Surrogate-model predictions for known or invented materials (not calculations):

According to ML-r²SCAN+D4, SiAs2 (space group Pbam) has a modulus of rigidity (G) of 18 GPa.
According to ML-r2SCAN meta-GGA, NiMgGa2 (space group P4/mmm) has a modulus of rigidity (G) of 34 GPa.
At the ML-r2SCAN meta-GGA level, a-Y0.51Ge0.25Ta0.14Ti0.1O1.815 (remark: a learned potential made the glass) shows a formation energy E_f of -3.1 eV/atom.
According to ML-HSE06 hybrid DFT, C_{O} in Tb3InO6 (space group Cmc2_1, no. 36) (remark: further charges may be stable; 4f levels left out) has an acceptor ionization energy (0/-) of 2.9 eV.